Approximate values: calculated results with some random noise added.

Result for B for Si in the film (site 2, with 3 Ti and 2 Si as neighbours) at a contact of amorphous Ti0.33Si0.67 on Si, sample 3, approximate r2SCAN (VASP, relaxed) level, segregation energy from the bulk: -0.9 eV.
With the approximate DFT-r2SCAN functional, the segregation energy (from the interior of In0.5Ga0.5As) for the Sb-for-As or Sb-for-P substitution at the heterointerface of In0.5Ga0.5As on (001)-oriented InP (1.43×10¹⁴ per cm²) works out to 0.0 eV.
What does approximate DFT-HSE06 give for the binding energy (positive if they attract) (between neutral defects) of the O_{i}–P_{Ge} pair in zincblende Si0.5Ge0.5 (an ordered alloy)? about 0.45 eV.
Note that the approximate r2SCAN with hybrid band edges electron barrier for a gallium nitride channel with an a-Ti0.8Pr0.2O1.9 dielectric (remark: a learned potential made the glass; this method failed a lab check: barrier for electrons; 4f levels left out) is about 0.9 eV.
The short answer is that the approximate DFT-r2SCAN free energy of segregation to grain boundaries for F in the Cu matrix (T = 450 K) is about -0.89 eV.
